compound  symmetry  system  method  remark  result
Zn0.4375Cd0.5625Se/InP on InP(110)  -  -  ML-HSE06 + spin-orbit coupling  this method failed a lab check  conduction band offset E_c(second layer) − E_c(first layer) 0.1 eV
Ru₁₄Co₇La₆Sr₃  P2₁  -  ML-r2SCAN meta-GGA  -  formation energy from the elements 0.0 eV/atom
InGaSb₂(112) (P4̄m2) [zincblende (110)] deposited on MoS₂(0001) (R3m)  -  -  ML-r2SCAN+rVV10 with HSE06 band edges  -  valence band offset E_v(film) − E_v(substrate) 1.0 eV
Fe  Pm3̄n  dilute Zr solute  ML-r2SCAN meta-GGA  -  solution enthalpy referenced to the pure solute element 0.6 eV
amorphous As₄₈Ti₁₉Te₁₅Se₁₈  -  -  ML-r2SCAN with HSE06's shift  a learned potential made the glass; this method failed a lab check  predicted Tauc bandgap E_g 1.2 eV
Ru  P6₃/mmc  dilute Sr solute  ML-r2SCAN meta-GGA  -  solution enthalpy referenced to the pure solute element 4.8 eV
BeZr₂B₃  I4̄m2  (100) surface  ML-r2SCAN meta-GGA  -  E_vac − E_F 3.9 eV
Sn₆SiO₈  P2₁  point defect V_O[0], O-rich chemical potentials  ML-r2SCAN meta-GGA  -  defect formation energy 4.1 eV